# Machine-learning estimates for materials that may not exist

At the ML-HSE level, a Li-for-Mg substitution in CuMg<sub>2</sub>GaS<sub>4</sub> in I-42m, tetragonal (remark: further charges may be stable) shows a transition level above valence band (0/-1) of 0.51 eV.
At the ML-r²SCAN level, MgMn<sub>14</sub>Zn<sub>6</sub>Ga<sub>7</sub>Pd<sub>19</sub> in I4/mmm, tetragonal shows a shear modulus of 45.5 GPa.
According to ML-r²SCAN+U, the BaCdCrF<sub>7</sub> (1 0 0) surface in P2<sub>1</sub>/c, monoclinic has a surface energy of 0.50 J/m².
According to ML-r²SCAN+rVV10, the Bi<sub>2</sub>NiSiS<sub>6</sub> (0 1 0) surface in Pnma, orthorhombic has an ionization potential of 5.76 eV.
According to ML-r²SCAN, a neutral vacant Cu site in Cu<sub>2</sub>MnAl in I4mm, tetragonal (Cu-rich chemical potentials) has a defect formation energy of 0.80 eV.
According to ML-r²SCAN with HSE06 band edges, Ra on Sr's site in RaSr4Au2O8 in I4/mmm (in the growth that favours it most) (remark: further charges may be stable) has a formation energy with Fermi level in mid gap of 0.30 eV.
According to ML-r²SCAN, CrW on amorphous ZrO2 with 2 O/nm² between them (remark: a learned potential made the glass) has a unrelaxed work of separation of 3.22 J/m².
At the ML-r²SCAN+rVV10 level, the MgSe(100)/hexagonal CdSe(11-20) interface (remark: this method failed a lab check) shows a work of separation of 0.40 J/m².
According to ML-r²SCAN, In<sub>2</sub>WO<sub>6</sub> in P-1, triclinic has a hole mass of 3.9 m_e.
At the ML-r²SCAN level, MgPt<sub>2</sub>Pb in Pmma, orthorhombic shows a predicted band gap of 0.00 eV.
According to ML-HSE, a-S-Te-Sb (23 at.% Te and 11 at.% Sb, balance S) (remark: a learned potential made the glass) has a predicted gap without tail states of 1.78 eV.
According to ML-HSE06+SOC, In0.9375Al0.0625As0.875Sb0.125/In0.0625Al0.8125Ga0.125As0.625Sb0.375 on InP(001) (remark: this method failed a lab check) has a hole barrier from the first layer into the second of 0.28 eV.
At the ML model of the study of a defect (r²SCAN, against HSE06's band edges) level, Li on Cu's site in Cu3PSe2S2 in Pmn21 (remark: further charges may be stable) shows a defect's formation energy in mid-gap, under the growth that favours it of 0.10 eV.
According to ML-r²SCAN with HSE06's shift, amorphous As28Si9Se19S44 (remark: a learned potential made the glass; this method failed a lab check) has a predicted Tauc gap of 1.99 eV.
At the ML-r²SCAN+rVV10 level, SrEuH<sub>2</sub>I<sub>2</sub> in P4mm, tetragonal shows a mean electron mass of 0.59 electron masses.
According to ML-r²SCAN, Li<sub>2</sub>EuHfF<sub>8</sub> in I-4, tetragonal has an energy of formation of -3.81 eV per atom.